Surrogate-model predictions

PtSb(10-10) (P6₃/mmc) on a NaCl(100) (Fm-3m) substrate
functional: ML-estimated r2SCAN+rVV10
remark: this method failed a lab check: work of separation
ideal work of separation (W_sep): 0.23 J/m²

MoO₂(001) (P4₂/mnm) on a Sc₂O₃(100) (Ia-3) substrate
functional: ML-estimated r2SCAN+rVV10
remark: this method failed a lab check: work of separation
ideal work of separation (W_sep): 1.9 J/m²

CuAu(101) in contact with N-terminated ε-Fe2N-structured Ta₂N(−12−11)
functional: ML-estimated r2SCAN+rVV10
remark: this method has passed no lab check, and failed one on pairs that react
separation work: 2.66 J/m²

GaN(110) (F-43m) on a ThSe₂(100) (Pnma) substrate
functional: ML-estimated r2SCAN+rVV10
ideal work of separation (W_sep): 0.47 J/m²

YAg(111) (Pm-3m) on a SrAg₅(0001) (P6/mmm) substrate
functional: ML-estimated r2SCAN+rVV10
ideal work of separation (W_sep): 2.07 J/m²

Be(0001) on ThO2(111) (fluorite structure)
functional: ML-estimated r2SCAN+rVV10
remark: this method failed a lab check: a work of adhesion's change between two substrates
separation work: 1.04 J/m²

Pnma PdGe(101) on P63/mmc SrCuAs(0001)
functional: ML-estimated r2SCAN+rVV10
remark: this method failed a lab check: work of separation
ideal work of separation (W_sep): 1.18 J/m²

Pm-3m ThRh3(110) on F-43m AlAs(110)
functional: ML-estimated r2SCAN+rVV10
remark: this method failed a lab check: work of separation
ideal work of separation (W_sep): 3.46 J/m²

Na(110) on Mo2N(001) (anti-anatase structure)
functional: ML-estimated r2SCAN+rVV10
remark: this method has passed no lab check, and failed one on pairs that react
separation work: 1.16 J/m²

Tc(10-10) (P6₃/mmc) on a ZrSi(001) (Cmcm) substrate
functional: ML-estimated r2SCAN+rVV10
ideal work of separation (W_sep): 3.94 J/m²

Sr(0001) (P6₃/mmc) on an YF₃(101) (Pnma) substrate
functional: ML-estimated r2SCAN+rVV10
remark: this method failed a lab check: work of separation
ideal work of separation (W_sep): 0.69 J/m²

PdCu₃(100) (Pm-3m) on a NbN(10-11) (P-6m2) substrate
functional: ML-estimated r2SCAN+rVV10
ideal work of separation (W_sep): 3.48 J/m²

K₂SiF₆(111) (Fm-3m) on a ZnSnF₆(01-12) (R-3) substrate
functional: ML-estimated r2SCAN+rVV10
ideal work of separation (W_sep): 0.25 J/m²

Be(0001) in contact with ruthenium diboride-structured RuB₂(210)
functional: ML-estimated r2SCAN+rVV10
remark: this method has passed no lab check, and failed one on pairs that react
separation work: 3.45 J/m²

CdO(100) (Fm-3m) on a Cs₂TeCl₆(100) (Fm-3m) substrate
functional: ML-estimated r2SCAN+rVV10
ideal work of separation (W_sep): 0.22 J/m²

Ta₃AlC₂(0001) (P6₃/mmc) on a Zr(0001) (P6₃/mmc) substrate
functional: ML-estimated r2SCAN+rVV10
ideal work of separation (W_sep): 4.49 J/m²

Pm-3n Mo3Si(100) on Pnma Ca2Si(001)
functional: ML-estimated r2SCAN+rVV10
remark: this method failed a lab check: work of separation
ideal work of separation (W_sep): 2.32 J/m²

Sn(110) (I4₁/amd) on a SnO₂(110) (P4₂/mnm) substrate
functional: ML-estimated r2SCAN+rVV10
remark: this method failed a lab check: work of separation
ideal work of separation (W_sep): 1.27 J/m²

GeO₂(100) (P4₂/mnm) on a PbSe(100) (Fm-3m) substrate
functional: ML-estimated r2SCAN+rVV10
ideal work of separation (W_sep): 0.43 J/m²

CrB(021) (Cmcm) on a FeAl₃Si₂(100) (Pbcn) substrate
functional: ML-estimated r2SCAN+rVV10
ideal work of separation (W_sep): 4.44 J/m²

WN(10-12) (P-6m2) on a HfIr₃(111) (Pm-3m) substrate
functional: ML-estimated r2SCAN+rVV10
ideal work of separation (W_sep): 5.65 J/m²

ZrMo₂(111) (Fd-3m) on a NbTe₄(111) (P4/mcc) substrate
functional: ML-estimated r2SCAN+rVV10
ideal work of separation (W_sep): 3.2 J/m²

YScO₃(001) (Pnma) on a BaGeO₃(001) (P2₁2₁2₁) substrate
functional: ML-estimated r2SCAN+rVV10
ideal work of separation (W_sep): 1.38 J/m²

Rh(111) on NbSi2(11−21) (C40 structure)
functional: ML-estimated r2SCAN+rVV10
remark: this method has passed no lab check, and failed one on pairs that react
separation work: 5.21 J/m²